Estimates, from a fitted model

Columns: ML-estimated formation enthalpy [eV/atom]; ML-estimated bulk modulus [GPa]; ML-estimated Young's modulus E [gigapascals]; ML-estimated melting point [K]; ML-estimated Debye θ [K]
CoH4(BrO)2 -0.94 21.9 30.5 530 245
HfNb$_{2}$ -0.05 140 75 2100 185
Ba2Co2O5 -2.10 102 115 1700 327
Rb2HgCl4 -1.64 13.5 12.3 640 114
PtS4 -0.25 27.6 47.4 840 217
NSe 0.61 12.8 20.5 390 172
MoBiFe$_{3}$Ba$_{4}$O$_{12}$ -2.37 110 123 1600 343
Mg$_{2}$Mn [Pnma] 0.02 52 77 1100 389